These calculated values have been blurred a little, so none is exact.

What does approximate HSE give for the association energy for neutral defects (> 0 is attractive) of the complex formed by zinc incorporated on the aluminum sublattice and lanthanum incorporated on the aluminum sublattice (Zn$_{\mathrm{Al}}$–La$_{\mathrm{Al}}$) in alpha-alumina? about 1.64 eV.
The association energy for neutral defects (> 0 is attractive) that approximate HSE assigns to C on N's site next to a vacancy of O in Si2N2O (Cmc21) is about 0.10 eV.
The association energy for neutral defects (> 0 is attractive) that approximate HSE assigns to P on Te's site next to interstitial H in zinc-blende CdTe (F-43m) is about 2.23 eV.
The predicted association energy for neutral defects (> 0 is attractive) for N on S's site next to a vacancy of Mo in 2H-MoS2 (P63/mmc) (remark: N_S–v_Mo can rearrange into a lower defect), using approximate HSE, is 0.47 eV.
Method: approximate HSE; property: association energy for neutral defects (> 0 is attractive); structure: the complex formed by iron incorporated on the gallium sublattice and beryllium incorporated on the gallium sublattice (Fe$_{\mathrm{Ga}}$–Be$_{\mathrm{Ga}}$) in alpha-gallium nitride; value: 0.74 eV.
For the complex formed by silicon incorporated on the aluminum sublattice and lanthanum incorporated on the aluminum sublattice (Si$_{\mathrm{Al}}$–La$_{\mathrm{Al}}$) in sapphire (alumina), the approximate HSE association energy for neutral defects (> 0 is attractive) is about 0.21 eV.
The approximate HSE data give the association energy for neutral defects (> 0 is attractive) for the complex formed by nitrogen incorporated on the oxygen sublattice and aluminum incorporated on the zirconium sublattice (N$_{\mathrm{O}}$–Al$_{\mathrm{Zr}}$) in monoclinic zirconia (P2$_1$/c) (remark: the host may rearrange around Al_Zr–N_O(0)) as 2.19 eV.
Estimated association energy for neutral defects (> 0 is attractive) for the complex formed by scandium incorporated on the gallium sublattice and fluorine incorporated on the nitrogen sublattice (Sc$_{\mathrm{Ga}}$–F$_{\mathrm{N}}$) in wurtzite gallium nitride (P6$_3$mc) (approximate HSE): 0.40 eV.
[approximate HSE] The association energy for neutral defects (> 0 is attractive) for the complex formed by sulfur incorporated on the oxygen sublattice and sodium incorporated on the zinc sublattice (S$_{\mathrm{O}}$–Na$_{\mathrm{Zn}}$) in zincite (zinc oxide) (remark: a level of Na_Zn may be missing) is 0.72 eV.
Entry for the complex formed by an interstitial hydrogen atom and beryllium incorporated on the indium sublattice (H$_{\mathrm{i}}$–Be$_{\mathrm{In}}$) in zinc-blende indium phosphide: approximate HSE association energy for neutral defects (> 0 is attractive) = about 2.2 eV.
The approximate HSE result for the association energy for neutral defects (> 0 is attractive) of a vacancy of C next to interstitial H in 3C-SiC (F-43m) is 2.48 eV.
Based on approximate HSE, the association energy for neutral defects (> 0 is attractive) for As on N's site next to In on Ga's site in wurtzite GaN (P63mc) is estimated at about -0.3 eV.
The short answer is that the approximate HSE association energy for neutral defects (> 0 is attractive) for the complex formed by nitrogen incorporated on the oxygen sublattice and magnesium incorporated on the zinc sublattice (N$_{\mathrm{O}}$–Mg$_{\mathrm{Zn}}$) in wurtzite zinc oxide is about 0.01 eV.
Density functional theory with approximate HSE puts the association energy for neutral defects (> 0 is attractive) for the complex formed by nitrogen on a lattice site and indium on a lattice site (N$_{\mathrm{Ge}}$–In$_{\mathrm{Ge}}$) in diamond-cubic germanium (Fd-3m) at about 1.62 eV.
